Machine-learning estimates, not calculations

compound; method; remark; work of separation [J/m²]
CsCl-type TbMg(110) covered by tetragonal Pt3Ge(112); estimated r2SCAN+rVV10; -; 3.99
rhombohedral AlF3(01-12) covered by tetragonal WB(001); estimated r2SCAN+rVV10; this method failed a lab check: work of separation; 0.49
cubic ZrOS(110) covered by hexagonal Zr5Al3C(10-10); estimated r2SCAN+rVV10; this method failed a lab check: work of separation; 2.12
cubic TiPtGe(100) covered by tetragonal V3B2(100); estimated r2SCAN+rVV10; this method failed a lab check: work of separation; 4.99
tetragonal CoSn2(100) covered by hexagonal Sr(10-11); estimated r2SCAN+rVV10; -; 2.21
Cmcm TlI(010) on I41/amd ZrSiO4(110); estimated r2SCAN+rVV10; -; 0.4
P63/mmc Pm(0001) on Fddd TiSi2(001); estimated r2SCAN+rVV10; -; 2.87
D03 Fe3Si(100) covered by hexagonal MoP(10-10); estimated r2SCAN+rVV10; -; 4.22